Machine-learning estimates, not calculations

* F-43m BeTe(111)B on C2/m As2Te3(100): surrogate r²SCAN+rVV10 work of separation 0.14 J m⁻²
* HfW₂(100) [Fd-3m] on BiOF(001) [P4/nmm]: surrogate r²SCAN+rVV10 (remark: this method failed a lab check: work of separation) work of separation 1.55 J m⁻²
* HoRh(110) [Pm-3m] on NdCuS₂(001) [P2₁/c]: surrogate r²SCAN+rVV10 (remark: this method failed a lab check: work of separation) work of separation 1.83 J m⁻²
* NiB(110) [Cmcm] on Li(110) [Im-3m]: surrogate r²SCAN+rVV10 work of separation 2.84 J m⁻²
* WN(10-10) [P-6m2] on DyNiSb(100) [F-43m]: surrogate r²SCAN+rVV10 (remark: this method failed a lab check: work of separation) work of separation 2.08 J m⁻²
* AgGaS₂(101) [I-42d] on CuCrO₂(1-102) [R-3m]: surrogate r²SCAN+rVV10 work of separation 1.18 J m⁻²
* In(001) [I4/mmm] on La(100) [Fm-3m]: surrogate r²SCAN+rVV10 work of separation 2.05 J m⁻²
* Pbam Ru5Si3(100) on I4/mmm Gd2BiO2(001): surrogate r²SCAN+rVV10 work of separation 3.24 J m⁻²
* LaRh₂(110) [Fd-3m] on ScS(100) [Fm-3m]: surrogate r²SCAN+rVV10 work of separation 2.35 J m⁻²
* P63/mmc Zr(0001) on C2221 Y3TaO7(110): surrogate r²SCAN+rVV10 (remark: this method failed a lab check: work of separation) work of separation 2.32 J m⁻²
* YMg(111) [Pm-3m] on NdMg₂(111) [Fd-3m]: surrogate r²SCAN+rVV10 work of separation 1.87 J m⁻²
* ZrS₃(001) [P2₁/m] on Cu₂O(110) [Pn-3m]: surrogate r²SCAN+rVV10 work of separation 0.83 J m⁻²
* LaSe(100) [Fm-3m] on Cr₃C(010) [Pnma]: surrogate r²SCAN+rVV10 work of separation 2.72 J m⁻²
* KLaO₂(0001) [R-3m] on BaAgSb(10-12) [P6₃/mmc]: surrogate r²SCAN+rVV10 work of separation 0.26 J m⁻²
* SrZnO₂(001) [Pnma] on BaO(100) [Fm-3m]: surrogate r²SCAN+rVV10 work of separation 0.98 J m⁻²
* CaO(100) [Fm-3m] on CsPbCl₃(110) [Pm-3m]: surrogate r²SCAN+rVV10 work of separation 0.26 J m⁻²